Calculated results with some random noise added

approximate HSE gives a N dopant on an O site complexed with a Ti dopant on a Ga site (NO–TiGa) in β-Ga$_{2}$O$_{3}$ (remark: N_O–Ti_Ga(+5) may not be converged; the host may rearrange around N_O–Ti_Ga(+5)) a binding energy E$_{b}$ (isolated defects minus complex) for Fermi level at the host's own trapped hole's level of -1.65 eV.